Approximate values from a learned model for materials that may not exist (not calculations)

crystal & symmetry & method & result \\
\hline
orthorhombic Y$_2$GaTe & #63 & ML-r²SCAN & direction-averaged coefficient of linear thermal expansion (CLTE) at 300 K 12.1 ppm/°C \\
monoclinic KNd$_2$TaO$_6$ & #14 & ML-r²SCAN, quasi-harmonic to first order & direction-averaged linear expansion coefficient α$_L$(300 K) computed with the r2SCAN functional 9.5 ppm/°C \\
orthorhombic Na$_2$IrH$_5$ & #62 & ML-r²SCAN & direction-averaged coefficient of linear thermal expansion (CLTE) at 300 K 28.8 ppm/°C \\
monoclinic Cs$_3$Sb$_3$RuS$_{11}$ & #4 & ML-r²SCAN+rVV10, quasi-harmonic to first order & direction-averaged linear expansion coefficient α$_L$(300 K) computed with the r2SCAN functional 22.3 ppm/°C \\
monoclinic La$_3$Ga$_5$O$_{12}$ & #5 & ML-r²SCAN, quasi-harmonic to first order & direction-averaged linear expansion coefficient α$_L$(300 K) computed with the r2SCAN functional 6.1 ppm/°C \\
triclinic Y$_3$Cu$_{19}$Ge$_2$S$_{18}$ & #2 & ML-r²SCAN+rVV10 & direction-averaged coefficient of linear thermal expansion (CLTE) at 300 K 14.4 ppm/°C \\
orthorhombic Y$_2$PdZn & #38 & ML-r²SCAN, quasi-harmonic to first order & direction-averaged linear expansion coefficient α$_L$(300 K) computed with the r2SCAN functional 12.7 ppm/°C \\
orthorhombic MnSiS$_2$O$_8$ & #31 & ML-r²SCAN+U & direction-averaged coefficient of linear thermal expansion (CLTE) at 300 K 11.7 ppm/°C \\